These calculated values have been blurred a little, so none is exact.

Using approximate r2SCAN, we find that the E_seg (relative to bulk In0.5Al0.5As) for interfacial Te occupying As or P lattice sites in the In0.5Al0.5As/InP(001) heterostructure (0.72×10¹⁴ per cm²) is -0.1 eV.
Question: For Pb_Ge or Pb_Si at the interface between Si and the Si0.75Ge0.25(001) substrate (1.66×10¹⁴ per cm²) (remark: the alloy is an ordered stand-in), what is the E_seg (relative to bulk Si0.75Ge0.25) in approximate r2SCAN? Answer: about -0.04 eV.
According to approximate HSE06, the energy of segregation from the germanium interior to the interface for interstitial Cu at the Ge/Si(001) interface (1.69×10¹⁴ per cm²) (remark: another sort of site lies lower) equals about -0.37 eV.
With the approximate HSE06 functional, the E_seg (relative to bulk In0.5Al0.5As) for interfacial Ga occupying Al or In lattice sites in the In0.5Al0.5As/InP(001) heterostructure (1.43×10¹⁴ per cm²) works out to 0.0 eV.
For Si replacing Al, Ga or In at the interface of In0.5Al0.5P grown on (001) In0.5Ga0.5P (0.78×10¹⁴ per cm²), the E_seg (relative to bulk In0.5Al0.5P) at the approximate r2SCAN level of theory is about -0.08 eV.
Based on approximate r2SCAN, the E_seg (relative to bulk GaN) for the In0.25Ga0.75N/GaN(0001) heterostructure with an interfacial N atom replaced by As (2.85×10¹⁴ per cm²) is estimated at about -0.5 eV.
